# Surrogate-model predictions for known or invented materials

[ML-DFT-r2SCAN] monoclinic Pd5B2 (space group C2/c) (remark: without LO-TO splitting): highest Γ-point phonon frequency = 540 1/cm
[ML-r²SCAN with HSE06 band edges] YPt3/Ge(110) interface (remark: this method failed a lab check): n-SBH = 0.63 eV
[ML-r²SCAN+rVV10] triclinic AcTc3ICl4F10 (space group P-1): estimated Eg = 1.48 eV
[ML-r²SCAN+rVV10] Zn2TeS (space group P4122): orientation-averaged linear expansion coefficient α(300 K) = 8.0 10⁻⁶/K
[ML-r²SCAN+rVV10] tetragonal ordered In0.5Al0.5N(102) (space group I-42d): ionization potential = 5.48 eV
[ML-DFT-r2SCAN] Ti alloyed with Sb (T = 600 K): free energy of grain boundary segregation = -0.31 eV
[ML-DFT-r2SCAN] monoclinic C2O2F6 (space group C2): heat of formation = -1.46 eV per atom
[ML-DFT-r2SCAN] orthorhombic Ta5Nb6Au (space group Immm), V_Au^0, Au-rich regime: formation energy = 3.33 eV
[ML-r²SCAN+U] triclinic SrMg2(AsO4)2 (space group P-1): heat of formation = -2.39 eV per atom
[ML-HSE06 + spin-orbit coupling] In0.3125Al0.3125Ga0.375As–In0.1875Ga0.8125As0.875Sb0.125 heterointerface on InP(001) (remark: this method failed a lab check): barrier height for holes going from the first layer to the second layer = -0.30 eV
[ML-r²SCAN+rVV10] orthorhombic ZrTa7Ir8(221) (space group Cmmm): surface energy σ = 2.87 J/m2
[ML-DFT-r2SCAN] orthorhombic RhPtAuIn(010) (space group Pmmm): surface energy σ = 1.48 J/m2